Output of a DFT surrogate for known or invented materials (not first-principles results):

| Crystal | Symmetry | System | Functional | Remark | Result |
|---|---|---|---|---|---|
| ordered Cs2Te0.5S2.5(10-1) | P21/m | - | ML-r²SCAN+rVV10 | - | IP 3.7 eV |
| TmB3O6 | P21/c | Tc on Tm's site | ML-HSE06 | further charges may be stable; 4f levels left out | ε(+/0) − Ev 1.5 eV |